Predictions of a model fitted to DFT for real and hypothetical materials (not first-principles results)

When Ba$_3$Lu$_4$O$_9$ (0001) (No. 155) (from the bulk band edges) is calculated with ML-HSE06 hybrid DFT, the ionization energy is 2.6 eV.

When AgBSeS (212) (No. 111) (from the bulk band edges) is calculated with ML-HSE06 hybrid DFT, the ionization energy is 5.8 eV.

When the BaZr$_{0.75}$Ti$_{0.25}$O$_3$/BaHf$_{0.25}$Sn$_{0.75}$O$_3$ heterojunction, coherently strained to (001)-oriented LaInO$_3$ is calculated with an ML model of a dielectric-dependent hybrid + SOC (remark: this method failed a lab check), the VBM of BaZr$_{0.75}$Ti$_{0.25}$O$_3$ relative to BaHf$_{0.25}$Sn$_{0.75}$O$_3$ is 0.3 eV.

When Hf5Ga3 on AlN(10-10) is calculated with ML-r2SCAN meta-GGA, the interfacial energy is 1.8 J m⁻².

We ran ML-r2SCAN meta-GGA on KNaCN$_2$ (No. 70) and found that its ε(0) is 7.

When barium sulfide (100) grown on RbLuSe$_2$(11$\bar{2}$0) is calculated with ML-r2SCAN+rVV10 (remark: this method failed a lab check), the W$_{sep}$ is 0.6 J m⁻².

When Pt$_4$H$_{14}$As$_{12}$O$_2$ (No. 14) is calculated with ML-r2SCAN+rVV10, the electron band mass is 0.7 m0.

When InTaO$_3$ (No. 227) is calculated with ML-HSE06 hybrid DFT, the predicted band gap is 0.4 eV.

When a neutral C vacancy defect in CeB$_2$C (No. 166) (C-rich conditions) is calculated with ML-r2SCAN meta-GGA, the E$_f$ is 2.1 eV.

We ran ML-r2SCAN with HSE06 band edges on the vanadium diboride–aluminum antimonide (110) interface (remark: this method failed a lab check) and found that its E$_c$ − E$_F$ at the interface is 0.8 eV.

When glassy Se$_{0.41}$Te$_{0.36}$Sb$_{0.23}$ is calculated with ML-r2SCAN+rVV10 (remark: a learned potential made the glass), the mass density ρ$_m$ is 5.4 g/cc.

We ran ML-r2SCAN+rVV10 on InGa$_3$Se$_4$ (No. 62) and found that its average LTC at 300 K excluding isotope scattering, from r2SCAN Boltzmann transport calculations is 6 W/m·K.